{"formula": "a-Se80As15S5", "xc": "ML-r²SCAN with HSE06's shift", "remark": "a learned potential made the glass; this method failed a lab check", "predicted Tauc gap [eV]": 1.49}
{"formula": "amorphous Al2O3/ZrO2-doped SiO2 (5.8 mol% Al2O3 and 3.2 mol% ZrO2)", "xc": "ML-r²SCAN with HSE06's shift", "remark": "a learned potential made the glass; this method failed a lab check", "predicted Tauc gap [eV]": 6.25}
{"formula": "a-Al2O3-GeO2 (43.8 mol% GeO2, balance Al2O3)", "xc": "ML-r²SCAN with HSE06's shift", "remark": "a learned potential made the glass; this method failed a lab check", "predicted Tauc gap [eV]": 4.71}
{"formula": "amorphous Zr79K21 oxynitride with 17% N", "xc": "ML-r²SCAN with HSE06's shift", "remark": "a learned potential made the glass; this method failed a lab check", "predicted Tauc gap [eV]": 3.75}
{"formula": "a-Se57Ge28Al15", "xc": "ML-r²SCAN with HSE06's shift", "remark": "a learned potential made the glass; this method failed a lab check", "predicted Tauc gap [eV]": 1.52}
{"formula": "amorphous Zr81La19 oxide", "xc": "ML-r²SCAN with HSE06's shift", "remark": "a learned potential made the glass; this method failed a lab check", "predicted Tauc gap [eV]": 5.16}
{"formula": "a-Zr0.58Hf0.42O1.04N0.64", "xc": "ML-r²SCAN with HSE06's shift", "remark": "a learned potential made the glass; this method failed a lab check", "predicted Tauc gap [eV]": 3.26}
{"formula": "a-Sb47Ge29S24", "xc": "ML-r²SCAN with HSE06's shift", "remark": "a learned potential made the glass; this method failed a lab check", "predicted Tauc gap [eV]": 0.27}
{"formula": "amorphous Nb33Al32Hf18Y17 oxide", "xc": "ML-r²SCAN with HSE06's shift", "remark": "a learned potential made the glass; this method failed a lab check", "predicted Tauc gap [eV]": 4.46}
{"formula": "amorphous N70Ti20Zr10 oxide", "xc": "ML-r²SCAN with HSE06's shift", "remark": "a learned potential made the glass; this method failed a lab check", "predicted Tauc gap [eV]": 4.02}
{"formula": "amorphous Y2O3/La2O3-doped ZrO2 (6 mol% Y2O3 and 3.8 mol% La2O3)", "xc": "ML-r²SCAN with HSE06's shift", "remark": "a learned potential made the glass; this method failed a lab check", "predicted Tauc gap [eV]": 5.15}
{"formula": "amorphous Si84Na9Ti7 oxide", "xc": "ML-r²SCAN with HSE06's shift", "remark": "a learned potential made the glass; this method failed a lab check", "predicted Tauc gap [eV]": 4.94}